Calculated results with some random noise added

approximate HSE06 run on LaAlO3 in R-3c, Br migration by the interstitial mechanism, rhombohedral, charge -1 finished: long-range migration barrier (in all three dimensions) = 1.55 eV
approximate r2SCAN run on zinc-blende ZnTe, +1 state of Cu(i) finished: hopping barrier for long-range diffusion (in all three dimensions) = 0.65 eV
approximate r2SCAN run on Al in Fm-3m, magnesium hopping via vacancies, fcc, on Al's site, paired with a vacancy of Al finished: migration barrier (in all three dimensions) = 0.53 eV
approximate r2SCAN run on Sc2O3 in Ia-3, chlorine migration by the interstitial mechanism, bixbyite, charge -1 (remark: In r2SCAN a form with the displaced host atom further from the guest, or the host further rearranged, lies up to 0.6 eV below the lowest compact form) finished: migration energy (in all three dimensions) = 1.88 eV
approximate r2SCAN run on rutile TiO2, F on interstitial sites carrying total charge -1 (remark: In r2SCAN a form with the displaced host atom further from the guest, or the host further rearranged, lies up to 0.2 eV below the lowest compact form) finished: migration enthalpy (along [0 0 1]) = 0.54 eV
approximate HSE06 run on HfO2, N_int with charge -3, monoclinic (remark: The r2SCAN search in 96 sites also met a path whose top is at only about 1.3 eV) finished: migration enthalpy (within the (1 0 0) plane) = 2.63 eV
approximate HSE06 run on BAs in F-43m, substitutional Sn on the B sublattice diffusing with a B vacancy in charge state -2, zinc-blende (remark: The r2SCAN search in 216 sites also met a path whose top is at only about 3.6 eV) finished: energy barrier for diffusion (excluding formation) (in all three dimensions) = 3.74 eV
approximate r2SCAN run on GaP in F-43m, vacancy-mediated sulfur diffusion, zinc-blende, on P's site, paired with a vacancy of P, charge +2 (remark: The guest and the vacancy have formal charges of one sign, so they may repel, and be kept together only by the definition) finished: energy barrier for diffusion (excluding formation) (in all three dimensions) = 2.93 eV
approximate HSE06 run on SiC, W(i) in charge state 0, 4H finished: migration barrier (within the (0 0 1) plane) = 3.25 eV
approximate r2SCAN run on ZnO in P63mc, Au migration by the interstitial mechanism, wurtzite, charge +1 finished: diffusion barrier (in all three dimensions) = 1.09 eV
approximate HSE06 run on C in Fd-3m, B migration by the vacancy mechanism, diamond-cubic, on C's site, paired with a vacancy of C, charge -1, unpaired electrons: 2 finished: migration barrier (in all three dimensions) = 4.49 eV
approximate r2SCAN run on Cu2O in Pn-3m, Zn on interstitial sites, q = +2, cuprite (remark: In r2SCAN a form with the displaced host atom further from the guest, or the host further rearranged, lies up to 0.1 eV below the lowest compact form; The lowest form's or the saddle's largest moves, in the smaller cell and then in HSE06, add up to over 0.8 Å, so HSE06's value is less sure) finished: migration enthalpy (in all three dimensions) = 0.14 eV